Surrogate-model predictions

- P63/mmc Ti3SiC2(0001) on R-3m RbTbS2(0001): ML-estimated r2SCAN+rVV10 (remark: this method failed a lab check: work of separation) ideal work of separation (W_sep) 0.46 J/m²
- Nb(110) on ZnGa2O4(001) (spinel structure): ML-estimated r2SCAN+rVV10 (remark: this method failed a lab check: a work of adhesion's change between two substrates) separation work 1.88 J/m²